compound, symmetry, functional, result
Ga3CoSr4O10, "P21/c, no. 14", ML-r²SCAN+U, predicted smallest direct gap 1.98 eV
Ca2Ni3Mg2, R3m, ML-r2SCAN meta-GGA, absorption cross section per unit volume of a small sphere in water from 400 to 700 nm 23.7 μm²/μm³